Approximate values from a learned model for known or invented materials (not calculations).

formula & symmetry & method & result \\
\hline
Hf$_{5}$O$_{2}$S$_{8}$ & #156 & ML-r2SCAN+rVV10 & predicted band gap 1.40 eV \\
orthorhombic Li$_{2}$PdO$_{2}$(011)/hexagonal MoSe$_{2}$(0001) heterointerface & - & ML-r2SCAN+rVV10 with HSE06 band edges & valence offset (film less substrate) -0.18 eV \\